# A fitted model's guesses for real and hypothetical materials (not calculations)

Crystal, Method, Remark, Result
a-S61Ge26Se7Sb6, an ML model of a learned potential, -, mass density 2.8 g/cm3
"In0.5Ga0.5P/Hg0.3125Mg0.6875S0.5Te0.5 heterostructure, strained to GaSb (001)", ML-HSE06 + SOC, this method failed a lab check, valence-band offset (first layer minus the second layer) 0.5 eV